Learned estimates of DFT results for materials that may not exist:

When HfCo5Al4 in P4/mmm is calculated with ML-DFT (r2SCAN), the interband ε2 (0.5 eV) is 40.2. We ran ML-DFT (r2SCAN) on HfAs in P63/mmc and found that its interband ε2 (0.5 eV) is 50. We ran ML-DFT (r2SCAN) on Sr6Zr2Al3GaAg in Immm and found that its interband ε2 (0.5 eV) is 41.1. We ran ML-DFT (r2SCAN) on Ta14Co5B7Os42Pt in Fm-3m and found that its interband ε2 (0.5 eV) is 94. We ran ML-DFT (r2SCAN) on BaYAu in I4mm and found that its interband ε2 (0.5 eV) is 38.3. We ran ML-DFT (r2SCAN) on CrPt2Au in P4/mmm and found that its interband ε2 (0.5 eV) is 53. When CaIr in Pnma is calculated with ML-DFT (r2SCAN), the interband ε2 (0.5 eV) is 16.2. When La6PaS5 in C2/m is calculated with ML-r²SCAN+rVV10, the interband ε2 (0.5 eV) is 70. When AcTi5N6 in C2/m is calculated with ML-DFT (r2SCAN), the interband ε2 (0.5 eV) is 69. When TiV2Sn in P42/mmc is calculated with ML-DFT (r2SCAN), the interband ε2 (0.5 eV) is 53. When PaU3MoRe in P3m1 is calculated with ML-r²SCAN+rVV10, the interband ε2 (0.5 eV) is 129. When Y4PtSn3 in Pmm2 is calculated with ML-DFT (r2SCAN), the interband ε2 (0.5 eV) is 48. When Ga3Cu6AgPt8 in R-3 is calculated with ML-DFT (r2SCAN), the interband ε2 (0.5 eV) is 81. When Mg16Al12Sb in Cm is calculated with ML-DFT (r2SCAN), the interband ε2 (0.5 eV) is 185. We ran ML-DFT (r2SCAN) on Sr2CaIn9GeAu2 in I4mm and found that its interband ε2 (0.5 eV) is 70. When LaNi4Si12 in P4/m is calculated with ML-DFT (r2SCAN), the interband ε2 (0.5 eV) is 74. We ran ML-DFT (r2SCAN) on Co5Pd4Ge in P4/mmm and found that its interband ε2 (0.5 eV) is 89. We ran ML-DFT (r2SCAN) on TmV4In in F-43m and found that its interband ε2 (0.5 eV) is 67. When Mg11Ga4NiHg2Pt2 in P3m1 is calculated with ML-DFT (r2SCAN), the interband ε2 (0.5 eV) is 87. When Ru2Cr3Si4 in P21/c is calculated with ML-DFT (r2SCAN), the interband ε2 (0.5 eV) is 53. We ran ML-DFT (r2SCAN) on BePt2Te4 in Imma and found that its interband ε2 (0.5 eV) is 32.0. We ran ML-DFT (r2SCAN) on Mg10In7Ga2Ag in P4/mmm and found that its interband ε2 (0.5 eV) is 88. When Bi5Sb2O12 in C2/m is calculated with ML-DFT (r2SCAN), the interband ε2 (0.5 eV) is 2.17. When CaLa3GaCu8Ru3 in P-3m1 is calculated with ML-DFT (r2SCAN), the interband ε2 (0.5 eV) is 66. When HfTi2Al5 in I4/mmm is calculated with ML-DFT (r2SCAN), the interband ε2 (0.5 eV) is 49. We ran ML-DFT (r2SCAN) on Zn16Te9H8Au3 in C2/m and found that its interband ε2 (0.5 eV) is 2.65. We ran ML-r²SCAN+rVV10 on CuZn2Se in R-3m and found that its interband ε2 (0.5 eV) is 5.3. We ran ML-DFT (r2SCAN) on In2Ni4PdGa3 in P-4m2 and found that its interband ε2 (0.5 eV) is 72. We ran ML-DFT (r2SCAN) on ScPt2Sn7 in I4/mmm and found that its interband ε2 (0.5 eV) is 86. We ran ML-DFT (r2SCAN) on Rh2AgPdCu2Ga2 in P-4m2 and found that its interband ε2 (0.5 eV) is 25.9. When Mo2Ge3Ni in P63/mmc is calculated with ML-DFT (r2SCAN), the interband ε2 (0.5 eV) is 45.0. We ran ML-DFT (r2SCAN) on WPd2S2 in Ibam and found that its interband ε2 (0.5 eV) is 24.0.